NaGaO$_2$ (sodium gallate) [C2/c, monoclinic], for T = 300 K
functional: ML-r2SCAN+U
4ph percentage of the scattering rate of heat-carrying modes: 10.3

Cd$_2$Zn$_4$S$_7$ [P2/c, monoclinic], for T = 300 K
functional: ML-r2SCAN+rVV10
4ph percentage of the scattering rate of heat-carrying modes: 16.1

MnNd$_4$OS$_6$ [P6$_3$mc, hexagonal], for T = 300 K
functional: ML-r²SCAN
4ph percentage of the scattering rate of heat-carrying modes: 22.2

KCl (potassium chloride) [Fm$\bar{3}$m, cubic], for T = 300 K
functional: ML-r²SCAN
4ph percentage of the scattering rate of heat-carrying modes: 31.4

HfNa$_2$GeTe$_4$ [P2/m, monoclinic], for T = 300 K
functional: ML-r2SCAN+rVV10
4ph percentage of the scattering rate of heat-carrying modes: 14.2

ordered ZrTe$_{0.5}$S$_{1.5}$ [C2/m, monoclinic], for T = 300 K
functional: ML-r2SCAN+rVV10
4ph percentage of the scattering rate of heat-carrying modes: 6.4

Al$_2$LuYSr$_4$O$_{12}$ [P4mm, tetragonal], for T = 300 K
functional: ML-r2SCAN+U
4ph percentage of the scattering rate of heat-carrying modes: 13.5

Fr$_3$N$_2$Cl$_9$ [P$\bar{3}$m1, trigonal], for T = 300 K
functional: ML-r2SCAN+rVV10
4ph percentage of the scattering rate of heat-carrying modes: 14.5

Tl$_3$Nb$_3$Na$_4$I$_8$O$_3$ [C2, monoclinic], for T = 300 K
functional: ML-r2SCAN+rVV10
4ph percentage of the scattering rate of heat-carrying modes: 19.4

HgAg$_2$SiTe$_4$ [I$\bar{4}$, tetragonal], for T = 300 K
functional: ML-r2SCAN+rVV10
4ph percentage of the scattering rate of heat-carrying modes: 36.6

Au$_2$ZnF$_8$ [P42$_1$2, tetragonal], for T = 300 K
functional: ML-r²SCAN
4ph percentage of the scattering rate of heat-carrying modes: 15.2

Mg$_3$SiO$_5$ [P6$_3$mc, hexagonal], for T = 300 K
functional: ML-r²SCAN
4ph percentage of the scattering rate of heat-carrying modes: 7.7